Estimates, from a fitted model

ML-estimated incompressibility [gigapascals]
Mn2BeBi4S9 43
CsS7 10
hafnium trichloride 17
SrPd3S4 100
cobalt monohydride 200
Cr3Mo3O 220
MgSeO4 62
SrSbF7 36